ML estimates for real and hypothetical materials

tetragonal Ba3MgZn2Si2O10 [I4/mmm, no. 139]
functional: ML-r2SCAN meta-GGA
gap slope with pressure: 40 meV/GPa

CaCuGe2S6 [C2/c]
functional: ML-HSE06 hybrid DFT
refractive index: 2.51

R3m BaTiO3(11-20) on P4/nmm ThOSe(001)
functional: ML-r2SCAN+rVV10 with HSE06 band edges
conduction offset (film less substrate): 0.85 eV

tetragonal LiEuBr4 [I41/a, no. 88]
functional: ML-r2SCAN+rVV10
predicted band gap with spin-orbit coupling: 0.02 eV

monoclinic Zr5Pt2Sn5 [C2/m, no. 12]
functional: ML-r2SCAN meta-GGA
wavelength (dip in reflectance): 493 nm

Pm-3m SrTiO3(110) deposited on Pnma SrCO3(001)
functional: ML-r2SCAN+rVV10
shortest distance across: 2.25 Å

hexagonal Ta6FeSn2 [P-62m, no. 189]
functional: ML-r2SCAN meta-GGA
permittivity at 633 nm (ε1): 3.5

tetragonal LiZn2GaSe4 [I-4, no. 82]
functional: ML-r2SCAN + SOC
r2SCAN gap with the coupling: 2.12 eV

orthorhombic Rb2HgCl4 [Pmmm, no. 47]
functional: ML-r2SCAN+rVV10
predicted least direct gap: 2.99 eV

rhombohedral Sr9Ni7O21 [R-3c, no. 167]
functional: ML-r2SCAN+U and HSE06
reflectance below the gap: 0.137

rhombohedral Mn3Ir13 [R-3m, no. 166]
functional: ML-r2SCAN meta-GGA
unscreened plasma energy of free electrons: 4.35 eV

In2GeS [I-42d], (110) surface, from the bulk band edges
functional: ML-HSE06 hybrid DFT
electron affinity: 4.56 eV